At the ML-r2SCAN+rVV10 level, TiAl(101) on NaCl(110) (rock salt structure) (remark: this method failed a lab check) shows a work of separation of 0.57 J m⁻². At the ML-r2SCAN+rVV10 level, the ilmenite-type MgTiO₃ (0001)/CuPd (110) interface (remark: this method failed a lab check) shows a work of separation of 0.98 J m⁻². At the ML-r2SCAN+rVV10 level, the delafossite-type CuAlO₂ (011̄2)/Sn (100) interface (remark: this method failed a lab check) shows a work of separation of 0.65 J m⁻². At the ML-r2SCAN+rVV10 level, the matlockite-type LaOBr (001)/Sn (100) interface (remark: this method failed a lab check) shows a work of separation of 0.26 J m⁻². According to ML-r2SCAN+rVV10, Ni(001) on Sn-ended Zr2SnC(0001) (211 MAX structure) (remark: this method failed a lab check) has a work of separation of 3.58 J m⁻². According to ML-r2SCAN+rVV10, the δ-MoN-type MoN (101̄1)/Mg (0001) interface (remark: this method failed a lab check) has a work of separation of 2.41 J m⁻². According to ML-r2SCAN+rVV10, the rutile-type SnO₂ (101)/Pb (001) interface (remark: this method failed a lab check) has a work of separation of 1.05 J m⁻². At the ML-r2SCAN+rVV10 level, RuAl(110) on N-ended TaN(11−21) (ε-TaN structure) (remark: this method failed a lab check) shows a work of separation of 3.23 J m⁻². According to ML-r2SCAN+rVV10, the calcite-type CaCO₃ (101̄4)/Fe (110) interface (remark: this method failed a lab check) has a work of separation of 0.80 J m⁻². At the ML-r2SCAN+rVV10 level, Cu(001) on Pd2Si(11−21) (Fe2P structure) (remark: this method failed a lab check) shows a work of separation of 3.07 J m⁻². According to ML-r2SCAN+rVV10, Sb(0001) on Sc2Si2O7(111) (thortveitite structure) (remark: this method failed a lab check) has a work of separation of 0.29 J m⁻². According to ML-r2SCAN+rVV10, the rock salt-type TaC (001)/Au (111) interface (remark: this method failed a lab check) has a work of separation of 1.90 J m⁻².